Surrogate-model predictions

Crystal & System & Functional & Remark & -2/-3 level relative to the VBM [eV] \\
\hline
baddeleyite-type HfO2 & nearest-neighbour configuration of Sn occupying one Hf site and Cu occupying one Hf site & ML-predicted HSE06 & shallow levels aren't counted & 3.13 \\